ML-r2SCAN+rVV10 predicts that tetragonal Zr₃Te(110) on a hexagonal V₂AlC(0001) substrate, coincidence cell 2 (remark: this method failed a lab check) has a work per unit area to separate the interface into two free surfaces of 4.0 J m-2.

ML-r2SCAN+rVV10 predicts that fcc Co(111) on a hexagonal Cr₂AlC(0001) substrate (remark: this method failed a lab check) has a work per unit area to separate the interface into two free surfaces of 5.4 J m-2.

ML-r2SCAN+rVV10 predicts that cubic ZrRh₃(111) on a trigonal Mg₄Ta₂O₉(0001) substrate (remark: this method failed a lab check) has a work per unit area to separate the interface into two free surfaces of 1.4 J m-2.

ML-r2SCAN+rVV10 predicts that Fm-3m Co(100) on Ama2 Sr2SnS4(100), fit 2 (remark: this method failed a lab check) has a work per unit area to separate the interface into two free surfaces of 1.3 J m-2.

ML-r2SCAN+rVV10 gives zinc-blende AlSb(110) on an α-Ti₂Se(100) substrate (remark: this method failed a lab check) a work per unit area to separate the interface into two free surfaces of 1.8 J m-2.

ML-r2SCAN+rVV10 predicts that orthorhombic KAuO₂(001) on a cubic CaO(100) substrate (remark: this method failed a lab check) has a work per unit area to separate the interface into two free surfaces of 0.3 J m-2.

ML-r2SCAN+rVV10 predicts that R-3m PdCoO2(01-12) on P42/nmc HfO2(001) (remark: this method failed a lab check) has a work per unit area to separate the interface into two free surfaces of 1.5 J m-2.

ML-r2SCAN+rVV10 gives Pm-3m NbRh3(100) on P4mm BaTiO3(100) (remark: this method failed a lab check) a work per unit area to separate the interface into two free surfaces of 3.3 J m-2.

ML-r2SCAN+rVV10 gives TaN(101̄0) [P6̄2m] on a cubic Th₃P₄(100) substrate (remark: this method failed a lab check) a work per unit area to separate the interface into two free surfaces of 2.8 J m-2.

ML-r2SCAN+rVV10 gives tetragonal Ba₂ZrO₄(001) on a sulvanite-type Cu₃TaTe₄(100) substrate (remark: this method failed a lab check) a work per unit area to separate the interface into two free surfaces of 0.8 J m-2.

ML-r2SCAN+rVV10 gives antiperovskite K₃OI(100) on a fcc Au(111) substrate (remark: this method failed a lab check) a work per unit area to separate the interface into two free surfaces of 1.2 J m-2.

ML-r2SCAN+rVV10 predicts that spinel Mg₂GeO₄(111) on an orthorhombic Ta₃N₅(023) substrate (remark: this method failed a lab check) has a work per unit area to separate the interface into two free surfaces of 2.6 J m-2.